# Learned estimates of DFT results for materials that may not exist

MgSb2O6 in P42/mnm, C on O's site / ML-r²SCAN with HSE06 band edges (remark: further charges may be stable) / transition level above valence band (+1/0) 2.34 eV
ZrC2O6 in P-1, O vacancy / ML-r²SCAN with HSE06 band edges (remark: further charges may be stable) / transition level above valence band (+1/0) 2.65 eV
Y3O4Br in Cmcm, Cl on O's site / ML-hybrid DFT (HSE06) (remark: further charges may be stable) / transition level above valence band (+1/0) 5.08 eV
SrGeTeO6 in #149, point defect Cr_{Te} / ML-r²SCAN with HSE06 band edges (remark: further charges may be stable) / transition level above valence band (+1/0) 1.22 eV